Properties predicted by machine learning for materials that may not exist:

With ML-HSE06 with spin–orbit coupling, we obtain for the AlP$_{0.0625}$As$_{0.9375}$/AlP$_{0.75}$As$_{0.25}$ interface, (001) orientation, at the in-plane lattice constant of GaAs (remark: this method failed a lab check) a ΔE$_{v}$ (AlAs$_{0.9375}$P$_{0.0625}$ relative to AlAs$_{0.25}$P$_{0.75}$) of 0.22 eV.
Calculations on Zn0.0625Mg0.9375S0.625Se0.125Te0.25/In0.0625Al0.9375As0.125Sb0.875 on GaSb(001) with ML-HSE06 with spin–orbit coupling (remark: this method failed a lab check) yield a ΔE$_{v}$ (Zn$_{0.0625}$Mg$_{0.9375}$S$_{0.625}$Se$_{0.125}$Te$_{0.25}$ relative to In$_{0.0625}$Al$_{0.9375}$As$_{0.125}$Sb$_{0.875}$) of -1.53 eV.
With ML-HSE06 with spin–orbit coupling, we obtain for the Ga$_{0.5625}$Al$_{0.4375}$As/AlSb$_{0.375}$As$_{0.625}$ interface, (001) orientation, at the in-plane lattice constant of In$_{0.8125}$Al$_{0.1875}$P (remark: this method failed a lab check) a ΔE$_{v}$ (Al$_{0.4375}$Ga$_{0.5625}$As relative to AlAs$_{0.625}$Sb$_{0.375}$) of -0.09 eV.
Calculations on the Mg$_{0.5}$Zn$_{0.5}$S/Ge interface, (001) orientation, at the in-plane lattice constant of Ge with ML-HSE06 with spin–orbit coupling (remark: this method failed a lab check) yield a ΔE$_{v}$ (Zn$_{0.5}$Mg$_{0.5}$S relative to Ge) of -2.26 eV.
Calculations on Al0.6875Ga0.3125N/In0.0625Al0.9375N on In0.0625Al0.9375N(0001) with ML-HSE06 with spin–orbit coupling (remark: this method failed a lab check) yield a ΔE$_{v}$ (Al$_{0.6875}$Ga$_{0.3125}$N relative to In$_{0.0625}$Al$_{0.9375}$N) of 0.10 eV.
With ML-HSE06 with spin–orbit coupling, we obtain for the Ga$_{0.875}$In$_{0.125}$As/AlAs$_{0.25}$P$_{0.5}$Sb$_{0.25}$ interface, (001) orientation, at the in-plane lattice constant of GaAs (remark: this method failed a lab check) a ΔE$_{v}$ (In$_{0.125}$Ga$_{0.875}$As relative to AlAs$_{0.25}$P$_{0.5}$Sb$_{0.25}$) of 0.33 eV.
With ML-HSE06 with spin–orbit coupling, we obtain for Mg0.25Zn0.75O/Cd0.1875Zn0.8125O on ZnO(10−10) (remark: this method failed a lab check) a ΔE$_{v}$ (Mg$_{0.25}$Zn$_{0.75}$O relative to Cd$_{0.1875}$Zn$_{0.8125}$O) of -0.27 eV.
With ML-HSE06 with spin–orbit coupling, we obtain for the Ga$_{0.5625}$Al$_{0.4375}$As/Al$_{0.75}$Ga$_{0.25}$As$_{0.875}$Sb$_{0.125}$ interface, (110) orientation, at the in-plane lattice constant of GaAs (remark: this method failed a lab check) a ΔE$_{v}$ (Al$_{0.4375}$Ga$_{0.5625}$As relative to Al$_{0.75}$Ga$_{0.25}$As$_{0.875}$Sb$_{0.125}$) of -0.10 eV.